Values estimated by a neural network for real and hypothetical materials (not calculations)

We ran ML-r²SCAN+rVV10 on K(110)/baddeleyite-structured ZrO₂(−111) (remark: this method failed a lab check) and found that its interfacial work of separation is 0.49 J/m².
When Ag₂MgSiSe₄ in Cmc2₁, No. 36 is calculated with ML-DFT-r2SCAN, the estimated band gap is 1.38 eV.
When the (1 0 -1) surface of Sr₂Zn₁₇PdSeSO₁₈ in Pm, No. 6 (from the bulk band edges) is calculated with ML-DFT-r2SCAN, the IP is 4.76 eV.
We ran ML-r²SCAN+rVV10 on amorphous Te46Sb34S20 (remark: a learned potential made the glass) and found that its energy of formation is -0.05 eV per atom.
When CaNi₂P₂ in I4/mmm, No. 139 is calculated with ML-DFT-r2SCAN, the bulk resistivity at room temperature is 15.8 μΩ-cm.
When the (01-11) surface of BaPb₂ in P-3m1, No. 164 is calculated with ML-DFT-r2SCAN, the γ_surf is 0.39 J/m².
When Ag₂CrOsO₆ in P2₁/c, No. 14 is calculated with ML-r²SCAN and HSE06, the low-frequency dielectric constant is 31.7.
We ran an ML model of a dielectric-dependent hybrid with spin–orbit coupling on SrHfO3/KTaO3 on YInO3(001) (remark: this method failed a lab check) and found that its band offset VBM(SrHfO₃) − VBM(KTaO₃) is -0.32 eV.
When La₃Cu₃P₄ in I-43d, No. 220 is calculated with ML-DFT-r2SCAN, the estimated band gap is 0.56 eV.
We ran ML-r²SCAN+rVV10 on a-(ZnO)₀.₅₄(GeO₂)₀.₃₂(HfO₂)₀.₁₄ (remark: a learned potential made the glass) and found that its modulus of elasticity in tension is 93 GPa.
We ran ML-HSE06 with spin–orbit coupling on Al0.6875Ga0.3125As/Al0.1875Ga0.8125As0.0625P0.9375 on GaAs(001) (remark: this method failed a lab check) and found that its band offset CBM(Al₀.₁₈₇₅Ga₀.₈₁₂₅As₀.₀₆₂₅P₀.₉₃₇₅) − CBM(Al₀.₆₈₇₅Ga₀.₃₁₂₅As) is -0.24 eV.
When the (1 1 7) surface of Ba₆La₄Mg₃Bi₈O₂₇ in Fddd, No. 70 (from the bulk band edges) is calculated with ML-r²SCAN+U, the IP is 4.24 eV.